Estimated by a model fitted to DFT

formula	symmetry	case	method	remark	result
ZrSiO4	I41/amd	vacancy of Si next to a vacancy of Si	estimated HSE06 hybrid DFT	shallow levels aren't counted	E_CBM - E(-5/-8) 2.7 eV
α-Al2O3	R-3c	La_Al-P_O associate	ML-HSE06 hybrid DFT	shallow levels aren't counted	E(+1/0) - E_VBM 3.31 eV
monoclinic HfZrO4	Pc	Na_Zr-P_Zr associate, an ordered alloy	ML-predicted HSE06 hybrid DFT	shallow levels aren't counted	E(-2/-4) - E_VBM 4.82 eV
beta-Ga2O3	C2/m	Al_Ga-K_i associate	ML-estimated HSE06 hybrid DFT	-	association energy for Al_Ga^{×} + K_i^{•} ⇌ (Al_Ga–K_i)^{•} (positive = bound) 0.07 eV